Rough figures, taken from calculations and perturbed at random

crystal & space group & system & theory & remark & result \\
\hline
monoclinic hafnium oxide & P2$_1$/c, No. 14 & tungsten–lutetium defect pair (W$_{\mathrm{Hf}}$–Lu$_{\mathrm{Hf}}$) & approximate HSE06 & - & E$_c$ − ε(+1/0) 2.22 eV \\
alpha-quartz GeO2 & P3121 & O vacancy & approximate HSE06 & at or just beyond a band edge in HSE06 & E$_c$ − ε(0/-1) -0.55 eV \\
θ-Al2O3 & C2/m & F on O's site next to interstitial H & approximate HSE06 & - & E$_c$ − ε(0/-2) 0.66 eV \\
cubic yttrium oxide & - & oxygen–aluminum defect pair (O$_{\mathrm{i}}$–Al$_{\mathrm{Y}}$) & approximate HSE06 & - & E$_c$ − ε(+2/0) 4.82 eV \\